Estimated by a model fitted to DFT

surrogate HSE06 run on 4H-SiC, substitutional N on the C sublattice diffusing with a C vacancy in charge state -3 finished: migration enthalpy = 3.91 eV
ML-r2SCAN run on ZnTe, F on Te moving with a neighbouring V_Te, q = +1, zinc-blende finished: migration barrier = 1.9 eV
ML-predicted r2SCAN run on TiO2 [I41/amd], Mn migration by the interstitial mechanism, anatase, charge +2 finished: migration barrier = 0.76 eV
estimated HSE06 run on LaAlO3 [R-3c], +1 state of H_i, rhombohedral finished: migration barrier = 0.81 eV
estimated HSE06 run on WSe2 [P63/mmc], interstitially diffusing S with charge +2, bulk 2H finished: migration barrier = 1.23 eV
ML-predicted r2SCAN run on ZrO2, mobile interstitial Mg, q = +2, tetragonal finished: migration barrier = 1.52 eV
estimated r2SCAN run on InGaZnO4 [P2/m], interstitial W diffusion, ordered crystalline, charge +2 finished: migration barrier = 1.22 eV
ML-HSE06 run on zinc-blende GaAs, S_i carrying total charge +1 finished: migration barrier = 1.05 eV
ML-predicted HSE06 run on HfO2 [Pca21], interstitial B diffusion, polar orthorhombic, charge +1 finished: diffusion barrier = 1.26 eV
estimated r2SCAN run on rutile GeO2, S substituting O and migrating via a O vacancy in the +2 charge state finished: energy barrier for diffusion (excluding formation) = 2.46 eV
ML-predicted r2SCAN run on La2O3 [P-3m1], Te migration by the vacancy mechanism, hexagonal, on O's site, paired with a vacancy of O, charge 0 finished: migration enthalpy = 3.04 eV
ML-r2SCAN run on C [Fd-3m], Ti interstitial, q = +1, diamond-cubic finished: migration energy = 2.11 eV
ML-r2SCAN run on SnO [P4/nmm], interstitial Lu atom with charge +3, tetragonal finished: kinetic barrier to long-range diffusion = 1.12 eV
surrogate HSE06 run on ZnSe [F-43m], interstitial Pt diffusion, zinc-blende, charge 0 finished: migration energy = 0.67 eV
ML-HSE06 run on CdTe [F-43m], migration of interstitial phosphorus, zinc-blende, charge +5 finished: migration enthalpy = 1.67 eV
surrogate HSE06 run on InP [F-43m], Ga(P) diffusing via V(P), q = +1, zinc-blende finished: diffusion barrier = 2.33 eV
ML-r2SCAN run on ZnS [F-43m], migration of interstitial beryllium, zinc-blende, charge +2 finished: rate-limiting migration barrier = 0.8 eV
surrogate HSE06 run on CaF2, Mo_i in charge state +2, fluorite-type finished: long-range migration barrier = 2.21 eV
ML-r2SCAN run on θ-Al2O3, interstitial Ni with charge +1 finished: hopping barrier for long-range diffusion = 0.18 eV
ML-estimated r2SCAN run on Sc2O3 [Ia-3], mobile interstitial Mo, q = +3, bixbyite finished: hopping barrier for long-range diffusion = 2.34 eV
surrogate r2SCAN run on NiSi, C_Ni bound to a nearest-neighbour Ni vacancy, orthorhombic finished: diffusion barrier = 2.08 eV
ML-predicted r2SCAN run on Rh [Fm-3m], Rh-site Sb with an adjacent Rh vacancy, fcc finished: migration enthalpy = 1.77 eV
ML-estimated HSE06 run on orthorhombic YF3, Ni_i^+1 finished: rate-limiting migration barrier = 1.02 eV
estimated r2SCAN run on SiO2 [P3221], interstitially diffusing Fe in the 0 charge state, α-quartz finished: hopping barrier for long-range diffusion = 0.26 eV